Values estimated by a neural network for possibly hypothetical materials (not calculations)

[ML-r²SCAN+rVV10 with HSE06 band edges] InSe(0001) (P63/mmc) on top of ZrGeO4(112) (I41/a): VBO (InSe − ZrGeO4) = 3.00 eV
[ML-r²SCAN+rVV10 with HSE06 band edges] BN(110) (F-43m) on top of K3As(0001) (P63/mmc), coincidence cell 2: VBO (BN − K3As) = -4.02 eV
[ML-r²SCAN+rVV10 with HSE06 band edges] LaNbO4(010) (C2/c) on top of Cu3TaS4(100) (P-43m): VBO (LaNbO4 − Cu3TaS4) = -2.35 eV
[ML-r²SCAN+rVV10 with HSE06 band edges] I-4 Cu2ZnGeTe4(001) on Cmc21 Ca3Ti2O7(100): VBO (Cu2ZnGeTe4 − Ca3Ti2O7) = 2.48 eV
[ML-r²SCAN+rVV10 with HSE06 band edges] PrSF(001) (P4/nmm) on top of CaBr2(100) (Pnnm) (remark: 4f levels left out): VBO (PrSF − CaBr2) = 0.69 eV
[ML-r²SCAN+rVV10 with HSE06 band edges] BaGeF6(11-20) (R-3m) on top of MgF2(110) (P42/mnm): VBO (BaGeF6 − MgF2) = -0.02 eV
[ML-r²SCAN+rVV10 with HSE06 band edges] B4C(010) (Cm) on top of GaP(110) (F-43m): VBO (B4C − GaP) = -0.64 eV
[ML-r²SCAN+rVV10 with HSE06 band edges] NaCl(110) (Fm-3m) on top of Al2O3(100) (C2/m): VBO (NaCl − Al2O3) = 0.02 eV
[ML-r²SCAN+rVV10 with HSE06 band edges] Pmn21 AgCu2PS4(010) on P4mm BaTiO3(100): VBO (AgCu2PS4 − BaTiO3) = 1.12 eV
[ML-r²SCAN+rVV10 with HSE06 band edges] BeS(110) (F-43m) on top of GeTe(110) (Fm-3m): VBO (BeS − GeTe) = -2.31 eV
[ML-r²SCAN+rVV10 with HSE06 band edges] ThO2(111) (Fm-3m) on top of ZnO(10-10) (P63mc), coincidence cell 2: VBO (ThO2 − ZnO) = -0.51 eV
[ML-r²SCAN+rVV10 with HSE06 band edges] InSb(110) (F-43m) on top of Ga2O3(0001) (R-3c): VBO (InSb − Ga2O3) = 3.00 eV